Formula, Space group, Case, Method, Remark, Result
CdMnS₂, P3m1, -, ML-DFT-r2SCAN, -, hole eff. mass 1.90 mₑ
CuPd (110)/ZrSiO₄ (101) interface, -, -, ML-r2SCAN+rVV10, this method failed a lab check, ideal work of separation 1.29 J/m²
Zr₃Nb, Pmmn, -, ML-DFT-r2SCAN, -, compression modulus 105 GPa
In₀.₁₈₇₅Ga₀.₈₁₂₅Sb/In₀.₈₁₂₅Ga₀.₁₈₇₅As₀.₇₅Sb₀.₂₅ on a (001) InAs substrate, -, -, ML-HSE06 + spin-orbit coupling, this method failed a lab check, CBM of In₀.₈₁₂₅Ga₀.₁₈₇₅As₀.₇₅Sb₀.₂₅ relative to In₀.₁₈₇₅Ga₀.₈₁₂₅Sb -0.73 eV
Y10SiSb3C11, I-42m, (110) surface, ML-DFT-r2SCAN, -, work function Φ 3.44 eV
Pd₂Cu₈SbAu₁₃, Cmm2, (001) facet, ML-DFT-r2SCAN, -, surface energy per unit area 0.86 J/m²
Si₂₉.₂Sr₃.₁Y₂.₄O₆₅.₂ glass, -, -, ML-DFT-r2SCAN, a learned potential made the glass, form. energy -3.01 eV/atom
amorphous Ta49Si47Sr4 oxynitride with 8% N, -, -, ML-DFT-HSE06, a learned potential made the glass, predicted band gap Eg including band-tail states 4.19 eV
KSrHgBi, F4̄3m, "interstitial K diffusion, ion charge: 3, path: the easiest", ML-r2SCAN+rVV10 on a learned potential's paths, -, barrier height for migration 0.09 eV
NdBiO₃, R3c, -, ML-DFT-r2SCAN, -, clamped-ion permittivity ε∞ computed with the r2SCAN functional 4.81
Rb3Ca2HgF9, P-3m1, -, ML-DFT-r2SCAN, -, average linear thermal expansion coefficient at 300 K 18.7 10⁻⁶/K
Ba₃UHf₂N₆, C2/m, -, ML-DFT-r2SCAN, -, predicted E_gap 0.00 eV
Sc₅Tl₂B₄C₂, R3̄m, (0001) facet, ML-DFT-r2SCAN, -, *H₂O adsorption energy ΔE from r2SCAN -0.41 eV
PrNbO₄, I4₁/a, "Pr–Nb antisite pair, charge: 0", ML-DFT-r2SCAN, -, E_f (close antisite pair) 2.94 eV
LaYNi₂O₇, Imma, -, ML-r2SCAN+U, -, electron effective mass m* 0.80 mₑ
SrPd4Te2, P42/mnm, (301) surface, ML-DFT-r2SCAN, -, fluorine adsorption energy calculated with the r²SCAN functional -0.97 eV
In₀.₈₁₂₅Ga₀.₁₈₇₅P/In₀.₈₁₂₅Ga₀.₁₈₇₅As₀.₇₅P₀.₂₅ on a (001) InP substrate, -, -, ML-HSE06 + spin-orbit coupling, this method failed a lab check, VBM of In₀.₈₁₂₅Ga₀.₁₈₇₅P relative to In₀.₈₁₂₅Ga₀.₁₈₇₅As₀.₇₅P₀.₂₅ -0.34 eV
CsCa₄Nb₂V₂Mo₂O₁₇, P2₁/c, -, ML-r2SCAN+U, -, hole eff. mass 4.0 mₑ
Na₃Sc(PO₄)₂, I4̄, -, ML-DFT-r2SCAN, -, low-frequency dielectric constant 10.7
ScAlN₂ (010) [wurtzite (10-10)] covered by Rh (100), -, -, ML-r2SCAN+rVV10, this method failed a lab check, ideal work of separation 2.88 J/m²
CaY₃In₂, P4/mmm, -, ML-DFT-r2SCAN, -, compression modulus 46.0 GPa
Sc6Mn10Si15, Im-3m, -, ML-DFT-r2SCAN, -, shear modulus 103 GPa
Hf₂Cu₃Ca, P6₃/mmc, (112̄2) facet, ML-DFT-PBEsol, -, work function Φ 3.42 eV
Pb2Ti3O8, C2/m, Nb on Ti's site, ML-r2SCAN+rVV10 with HSE06 band edges, further charges may be stable, (+1/0) level relative to the valence band maximum 2.31 eV